Estimates, from a fitted model

Columns: ML-estimated band-gap energy [eV]; ML-estimated bulk modulus B [gigapascals]; ML-estimated average atomic volume [Å³ per atom]
MnO$_5$SbV = 1.76, 80, 12.59
Na6Sn2Mo3Se3O22 = 3.81, 39, 14.22
NiO$_7$W$_2$ = 3.09, 120, 12.27
Ga$_{1.4}$Cr$_{0.6}$O$_3$ = 3.53, 210, 9.99
ClGd$_3$S$_6$Si = 2.95, 62, 22.0
Ca0.3Dy0.7MnO3 = 1.45, 180, 11.19
As$_2$Ge$_2$HgK$_2$S$_{11}$ = 2.51, 23, 25.0
Mn$_{0.98}$Mg$_{0.02}$O = 3.84, 150, 11.04
TaCu$_{0.08}$Ag$_{0.92}$Se$_2$O$_7$ = 3.29, 44, 14.01
LaTa$_{0.92}$Nb$_{0.08}$O$_2$S = 1.44, 130, 16.31
Cd$_4$RbSe$_{18}$Tb$_9$ = 1.90, 56, 28.3
V0.98Zr0.02AuS2 (P63/mmc) = 0.71, 100, 16.53
Mn$_2$Pr$_3$S$_4$Te$_6$Tl$_3$ = 0.63, 38, 28.6
Sm$_{0.6}$As$_{3.4}$S$_3$ (#166) = 1.42, 31, 23.8
As$_2$Ce$_8$S$_{15}$ = 2.11, 63, 24.1
HoNbSr2O6 = 3.91, 140, 14.01